## BaGe2S4 (P3m1)
ML-r2SCAN+rVV10 results
electron density-of-states effective mass: 1.15 m_e

## MnZnCuO4 (Imma)
ML-r2SCAN+U results
estimated minimum direct band gap: 0.84 eV

## TiGa2SrN4 (P3_121)
ML-DFT (r2SCAN) results
estimated minimum direct band gap: 2.88 eV

## Zn4Ti5Sc (P4/mmm)
ML-DFT (r2SCAN) results
Im ε_inter at ħω = 0.5 eV: 47

## GaHfPu (Imm2)
ML-DFT (r2SCAN) results
quasi-static Q_LSPR (−ε_1/ε_2) at 633 nm: 0.06

## Ir2Ni2Fe2AlTi (Pnma)
ML-DFT (r2SCAN) results
spontaneous magnetization: 0.829 T

## SrCuAl2Si (I4mm)
ML-DFT (r2SCAN) results
bulk modulus under hydrostatic loading: 76 GPa

## TaCa4Al (Cmmm)
ML-DFT (r2SCAN) results
elastic constant C66: 18.0 GPa

## W7Al (P4/mmm)
ML-DFT (r2SCAN) results
Im ε_inter at ħω = 3 eV: 20.6

## Ni2TiMg3 (Fd-3m)
ML-DFT (r2SCAN) results
cohesive energy E_c: 3.41 eV per atom

## RuLuSbO (P4/nmm)
ML-DFT (r2SCAN) results
spectral extent of optical hyperbolicity: 0.270 eV

## PdAg2Sr (Pnma)
ML-DFT (r2SCAN) results
square root of the mean-square Fermi velocity: 6.14 ×10⁵ m/s

## CuCa7 (Fm-3m)
ML-DFT (r2SCAN) results
visible light transmittance of a 10 nm film: 62.9 %

## Ba5Sb10Pd2Pt3O40 (C2/m)
ML-r2SCAN shifted to the HSE06 gap results
direct absorption onset at α = 1 μm⁻¹: 3.34 eV

## Bi3ScO6 (R-3), Sn on Bi's site, in the growth that favours it most
ML-r2SCAN with HSE06 band edges results
remark: further charges may be stable
ΔE_f(q = +1) with the Fermi energy at the VBM: -0.66 eV

## Mo2Zr (Cmcm)
ML-DFT (r2SCAN) results
spectral extent of optical hyperbolicity: 0.000 eV

## Sc2YbO2 (I4/mmm)
ML-r2SCAN+rVV10 results
elastic constant C13: 41 GPa

## MnSe7P16O56 (P-1)
ML-hybrid DFT (HSE06) results
maximum atomic magnetic moment μ_max: 3.36 μ_B

## Au2DyGe2 (I4/mmm)
ML-DFT (r2SCAN) results
average interband ε₂ between 800 and 2500 nm: 28.5

## B9H9NO2 (P-1)
ML-r2SCAN with spin–orbit coupling results
valence-band spin splitting: 0.00 meV

## In4Bi2O9 (Pbam)
ML-DFT (r2SCAN) results
ω_LO,max: 714 cm-1

## Si0.59Ti0.41O2 glass
ML-r2SCAN+rVV10 results
remark: a learned potential made the glass
mean coordination of the cations: 4.32

## Ta0.63Pb0.31Si0.06O2.005 glass
ML-r2SCAN with HSE06's shift results
remark: a learned potential made the glass; this method failed a lab check
refractive index at 633 nm: 2.114

## InCa2SbO6 (Fm-3m)
ML-DFT (r2SCAN) results
E_g (r2SCAN, no SOC): 2.68 eV

## Nb3Zr9Si4P6O48 (I-42m), at T = 300 K
ML-DFT (r2SCAN) results
isochoric heat capacity per unit volume: 2.35 MJ/(m³ K)

## Sn3TiGe4O16 (P2)
ML-DFT (r2SCAN) results
band center of the strongest IR absorption: 507 cm-1

## ZnAuBaSb2 (I-4m2)
ML-DFT (r2SCAN) results
Poisson's ratio ν: 0.380

## CsCl-type VTc(110)/body-centered cubic Mo(110)
ML-r2SCAN+rVV10 results
contact potential difference Φ(VTc) − Φ(Mo): 0.10 eV

## Zr3O3N2 (Cm), H_{i} defect, at the chemical potential limit most favorable to the defect
ML-r2SCAN with HSE06 band edges results
remark: further charges may be stable
ΔE_f(q = +1) with the Fermi energy at the VBM: -1.22 eV

## S3(PO4)4 (P21/c)
ML-r2SCAN+U shifted to the HSE06 gap results
estimated absorption onset relative to the band gap: 0.188 eV

## LuAlRa2O5 (P2_1)
ML-r2SCAN shifted to the HSE06 gap results
estimated absorption onset relative to the band gap: 0.318 eV

## Fe2Rh3O (P4_132)
ML-DFT (r2SCAN) results
net magnetization: 1.362 μB per atom